Surrogate-model predictions (not first-principles results)

We ran ML-r2SCAN on tetragonal ZrTaZn [P4/nmm] and found that its free-carrier plasma frequency is 4.71 eV.

When hexagonal Y3PdIr5 [P-62m] is calculated with ML-r2SCAN, the free-carrier plasma frequency is 2.81 eV.

We ran ML-r2SCAN on cubic V6CoGe [Pm-3] and found that its free-carrier plasma frequency is 2.71 eV.

We ran ML-r2SCAN on tetragonal PdCu4Au5 [P4/mmm] and found that its free-carrier plasma frequency is 7.36 eV.

When hexagonal La3CoTe [P63/m] is calculated with ML-r2SCAN+rVV10, the free-carrier plasma frequency is 1.87 eV.

We ran ML-r2SCAN on cubic Ti6OsSi [Pm-3] and found that its free-carrier plasma frequency is 2.59 eV.

When KPa2ScP4 [Cmcm] is calculated with ML-r2SCAN, the free-carrier plasma frequency is 1.39 eV.

We ran ML-r2SCAN on Mg4CuAu5 [P4mm] and found that its free-carrier plasma frequency is 7.60 eV.